Formula; Space group; Theory; Result
hexagonal ordered Ti0.5Zr0.5; P-6m2; ML-r2SCAN, from the Fermi surface; average plasma frequency ωp 3.28 eV
cubic InCu6Ca12; Im-3; ML-r²SCAN; Drude plasma frequency 2.30 eV
tetragonal GaNb2Te4; P-4m2; ML-r2SCAN+rVV10; Drude plasma frequency 1.70 eV
orthorhombic Bi2Fe4Sc; Cmmm; ML-r²SCAN; Drude plasma frequency 3.77 eV
rhombohedral Be17Ni2; R-3m; ML-r²SCAN; Drude plasma frequency 4.08 eV
tetragonal Sn3Al4MgLa2; P-4m2; ML-r²SCAN; Drude plasma frequency 4.23 eV
rhombohedral Mg3Sc2La; R-3m; ML-r²SCAN; Drude plasma frequency 3.02 eV
tetragonal Ru3Pd4Cu4Mg4Hf; P4mm; ML-r²SCAN; Drude plasma frequency 3.84 eV
orthorhombic CuAlZnY; Pmmm; ML-r²SCAN; Drude plasma frequency 5.44 eV
monoclinic TiAlSe3; C2/m; ML-r2SCAN+rVV10; Drude plasma frequency 0.60 eV
VPdSn; Pnma; ML-r2SCAN, from the Fermi surface; average plasma frequency ωp 1.81 eV
monoclinic La2GdGe2Pd; C2/m; ML-r²SCAN; Drude plasma frequency 1.62 eV
FeMnPd; Cmcm; ML-r²SCAN; Drude plasma frequency 4.14 eV
BaRh6Sb4; P-6m2; ML-r²SCAN; Drude plasma frequency 2.97 eV
tetragonal CuZnRh2Pd4; P4/mmm; ML-r²SCAN; Drude plasma frequency 4.89 eV
Co2PdSi4; R-3m; ML-r²SCAN; Drude plasma frequency 5.89 eV
monoclinic Sc4Ge2C; P21/c; ML-r²SCAN; Drude plasma frequency 1.16 eV
rhombohedral Ni4BaRh3La8; R-3m; ML-r²SCAN; Drude plasma frequency 2.80 eV
cubic Au7Ta; Fm-3m; ML-r2SCAN, from the Fermi surface; average plasma frequency ωp 4.66 eV
Ti4Nb4Au2NO; P21/c; ML-r²SCAN; Drude plasma frequency 2.35 eV
tetragonal GaNi2LaAs; P4/nmm; ML-r²SCAN; Drude plasma frequency 4.07 eV
orthorhombic Mo5W6Zr; Immm; ML-r²SCAN; Drude plasma frequency 6.13 eV
Hf5GaSn3; P63/mcm; ML-PBEsol, from the Fermi surface; average plasma frequency ωp 2.90 eV
tetragonal Ti5Si2Al; I4/mcm; ML-r²SCAN; Drude plasma frequency 2.39 eV